Q: What does ML-DFT (r2SCAN) give for NaLiMgGeO4 [Pc, No. 7]?
A: The shear modulus is 35.8 GPa.

Task: estimate the ML-DFT (r2SCAN) result for a dilute Sc impurity in Fe [Fm-3m, No. 225].
Answer: enthalpy of solution from the pure element 0.65 eV

Q: What does ML-r²SCAN+rVV10 with HSE06 band edges give for WN(10-10) on a Mg4Ta2O9(0001) substrate (remark: this method failed a lab check)?
A: The electron Schottky barrier is 4.09 eV.

Task: estimate the ML model of a dielectric-dependent hybrid + SOC result for the interface of CaZrO3 with Ba0.5Sr0.5Sn0.75Ge0.25O3 on SrTiO3(001) (remark: this method failed a lab check).
Answer: barrier height for holes going from the first layer to the second layer 0.15 eV